{"compound": "In₀.₁₈₇₅Ga₀.₈₁₂₅As/Al₀.₄₃₇₅Ga₀.₅₆₂₅As heterojunction, (001) orientation, at the in-plane lattice constant of GaP", "method": "ML-HSE06 + spin-orbit coupling", "predicted band gap of the first layer [eV]": 1.09}
{"compound": "GaZr₄AsN₂", "space_group": "P6̄m2", "method": "ML-r2SCAN", "ωp,min [eV]": 2.53}